Values estimated by a neural network for real and hypothetical materials:

Crystal	Symmetry	System	Method	Remark	Result
ordered BaMo<sub>0.5</sub>W<sub>0.5</sub>O<sub>4</sub>	C2	-	an ML model of an optimally tuned hybrid with spin-orbit coupling	-	estimated bandgap energy 6.37 eV
ordered CaW<sub>0.5</sub>Mo<sub>0.5</sub>O<sub>3</sub>	P2<sub>1</sub>/c	-	ML-HSE06	-	estimated bandgap energy 1.11 eV
Rb<sub>5</sub>Bi<sub>2</sub>Sc<sub>3</sub>O<sub>10</sub>	C2/m	(151)-oriented surface	ML-r2SCAN+rVV10	-	ionisation energy 3.57 eV
SrCr<sub>2</sub>S<sub>4</sub>	P2/m	evaluated at temperature T = 300 K	ML-r2SCAN	-	phonon thermal conductivity of the isotopically pure crystal 7.9 W m-1 K-1
Mo<sub>3</sub>B<sub>4</sub>	P6<sub>3</sub>/mmc	(10-10)-oriented surface	ML-PBEsol	-	WF 4.64 eV
glassy Si<sub>0.54</sub>Al<sub>0.27</sub>Ta<sub>0.19</sub>O<sub>1.58</sub>N<sub>0.26</sub>	-	-	ML-r2SCAN	a learned potential made the glass	formation energy E<sub>f</sub> -2.64 eV/atom
amorphous Nd0.6Sc0.4O1.29N0.14 on 4H-SiC	-	-	ML-r2SCAN with hybrid band edges	a learned potential made the glass; this method failed a lab check; 4f levels left out	conduction band discontinuity (Nd<sub>0.6</sub>Sc<sub>0.4</sub>O<sub>1.29</sub>N<sub>0.14</sub> minus 4H-SiC) 0.12 eV
YNi4Ga	Cmmm	(221) surface	ML-RPBE	-	E<sub>ads</sub>(H) from RPBE -0.74 eV
Si2SeS3	Cm	B on Si's site	ML-r2SCAN+rVV10 with HSE06 band edges	further charges may be stable	(0/-) charge transition level above the VBM 1.24 eV
Co2O3	R-3	(0001) surface, from the bulk band edges	ML-HSE06	-	ionisation energy 6.52 eV
CuGa<sub>3</sub>P<sub>2</sub>Te<sub>2</sub>	Pmc2<sub>1</sub>	-	ML-HSE06	-	estimated bandgap energy 1.00 eV
interface between Re<sub>3</sub>Zr and a-ZrO<sub>2</sub>, with 7 interfacial O atoms per nm²	-	-	ML-r2SCAN	a learned potential made the glass	unrelaxed work of separation 3.50 J/m²
BaCuSeF	P4/nmm	Cu-on-Ba antisite	ML-HSE06	further charges may be stable	(0/-) charge transition level above the VBM 0.06 eV
monolayer SnO on Cu3Au(111)	-	-	ML-r2SCAN+rVV10 with HSE06 band edges	this method failed a lab check	n-type Schottky barrier height 1.48 eV
glassy Se<sub>79</sub>Ag<sub>12</sub>Ga<sub>9</sub>	-	-	ML-r2SCAN with HSE06's shift	a learned potential made the glass; this method failed a lab check	estimated E<sub>Tauc</sub> 0.95 eV
Mg(10-10)/WSi<sub>2</sub>N<sub>4</sub> monolayer junction	-	-	ML-r2SCAN+rVV10 with HSE06 band edges	this method failed a lab check	n-type Schottky barrier height 0.44 eV